Learned estimates of DFT results for real and hypothetical materials (not simulated directly)

When NiTi$_2$Hf$_2$SN$_2$ (R3m, no. 160) is calculated with ML-r2SCAN, the modulus of rigidity is 111 GPa. When Zn$_4$Au$_2$Mg (R$\bar{3}$m, no. 166) is calculated with ML-r2SCAN, the modulus of rigidity is 19.5 GPa. When YTh2GePt4 (Amm2) is calculated with ML-r2SCAN, the modulus of rigidity is 39.0 GPa. We ran ML-r2SCAN+rVV10 on Ga$_2$CuAsS$_2$ (I$\bar{4}$m2, no. 119) and found that its modulus of rigidity is 39.3 GPa. When Zr$_{14}$C$_{10}$O$_2$N$_3$ (P$\bar{3}$m1, no. 164) is calculated with ML-r2SCAN, the modulus of rigidity is 159 GPa. When Fe$_4$V$_3$ScN$_5$ (P2$_1$/m, no. 11) is calculated with ML-r2SCAN, the modulus of rigidity is 125 GPa. We ran ML-r2SCAN on Ba$_3$ZnGa$_6$CuGe$_3$Au (P4/mmm, no. 123) and found that its modulus of rigidity is 30.0 GPa. We ran ML-r2SCAN on Ni$_4$MnV (C2/m, no. 12) and found that its modulus of rigidity is 87 GPa.